Estimated by a model fitted to DFT

- Ta₂C(0001) [P3̄m1] on a TaB₂(0001) [P6/mmm] substrate: ML-r2SCAN+rVV10 work of separation 6.66 J/m²
- V₂AlC(0001) [P6₃/mmc] on a Nb₃Pt(111) [Pm3̄n] substrate: ML-r2SCAN+rVV10 work of separation 4.63 J/m²
- BN(100) [F4̄3m] on a B(011̄2) [R3̄m] substrate: ML-r2SCAN+rVV10 work of separation 3.55 J/m²
- ZrMo₂(111) [Fd3̄m] on a PdSb₂(111) [Pa3̄] substrate: ML-r2SCAN+rVV10 work of separation 4.17 J/m²
- Al(111) [Fm3̄m] on a PtTe(0001) [R3̄m] substrate: ML-r2SCAN+rVV10 work of separation 0.83 J/m²
- Fd-3m C(111) on P63/mmc SrAgP(10-14): ML-r2SCAN+rVV10 work of separation 1.71 J/m²
- HfSi(110) [Pnma] on a TaAs(103) [I4₁md] substrate: ML-r2SCAN+rVV10 work of separation 2.35 J/m²
- Nb₂Se(100) [C2/m] on a Rb₂PtCl₆(111) [Fm3̄m] substrate: ML-r2SCAN+rVV10 (remark: this method failed a lab check: work of separation) work of separation 0.92 J/m²